# Learned estimates of DFT results for real and hypothetical materials (not first-principles results)

[ML-HSE06] PrAg2O4 [C2/c, #15], (011) face, from the bulk band edges (remark: 4f levels left out): ionization potential = 6.18 eV
[ML-r2SCAN] Sc5Co4Au [P4/mmm, #123]: bulk modulus = 101 GPa
[ML-r2SCAN] Bi3Ag [Cmcm, #63], (021) face: work function = 4.14 eV
[ML-r2SCAN] LaHgAsO [P4/nmm]: mean electron mass = 0.171 electron masses
[ML-r2SCAN] TlZn2SnF9 [Cc]: bulk modulus = 45.1 GPa
[ML-r2SCAN] Cd3Se2S [Cc]: hole mass = 0.83 m_e
[ML-r2SCAN] U3Co15Ge2W [C2/m, #12], (20-1) face: adsorption energy of H by r2SCAN = -0.84 eV
[ML-r2SCAN+rVV10] hexagonal Ti5Si3 (0001)/hexagonal BaAgP (10-12) junction (remark: this method failed a lab check): work of separation = 2.15 J/m²
[ML-r2SCAN with HSE06 band edges] film of LaNi3 on InAlP2 (001) (remark: this method failed a lab check): electron barrier = 0.73 eV
[ML-r2SCAN] Y6Cr4Pt5Se10 [I-43d], (310) surface: work function = 4.11 eV
[ML-r2SCAN+rVV10] non-crystalline Se44P38Ge18 (remark: a learned potential made the glass): formation energy = -0.03 eV/atom
[ML-PBEsol+U] SnNbO4 [I41md, #109]: static permittivity = 43.6
[ML-r2SCAN+rVV10] non-crystalline Si58Te26Se12Sn4 (remark: a learned potential made the glass): Young's modulus = 42.3 GPa
[ML-r2SCAN with hybrid band edges] HgO on a 4H-SiC substrate (remark: a learned potential made the glass; this method failed a lab check): electron barrier = -0.93 eV
[ML-r2SCAN] Al2ZnGa2Pt3 [P2, #3]: plasma frequency = 4.53 eV
[ML-r2SCAN+rVV10 with HSE06 band edges] monoclinic ZrSe3 (001) covered by orthorhombic CaTiO3 (001): valence offset (film less substrate) = -1.30 eV
[ML-r2SCAN] Gd3FeO6 [Cmc21, #36], Fe–Gd antisite pair, charge: 0: energy to exchange two nearby atoms = 2.43 eV
[ML-r2SCAN with hybrid band edges] Hf0.8Sc0.2O1.38N0.35 on a 1L WSe2 substrate (remark: a learned potential made the glass; this method failed a lab check): electron barrier = 1.48 eV
[ML-r2SCAN+rVV10] Pna21 MgGeN2(010) on Pnma Ca2GeO4(010) (remark: this method failed a lab check): work of separation = 1.52 J/m²
[ML-r2SCAN+rVV10] RbLiTiCl4F2 [R3m, #160]: mean electron mass = 6.7 electron masses
[ML-r2SCAN+rVV10] amorphous Si68Mg22Al10 oxide (remark: a learned potential made the glass): density = 2.50 g/cm³
[ML-r2SCAN+rVV10] orthorhombic Pd3Te2 (010)/TaN (10-10) [P-6m2] junction (remark: this method failed a lab check): work of separation = 1.28 J/m²
[ML-HSE06 on a learned potential's paths] SrTbAgTe3 [Cmcm, #63], interstitial Ag (Ag_i) diffusion, ion charge: 1, path: the easiest: migration barrier = 0.63 eV
[ML-r2SCAN with HSE06's shift] non-crystalline Ge56P30Se14 (remark: a learned potential made the glass; this method failed a lab check): predicted Tauc gap = 0.53 eV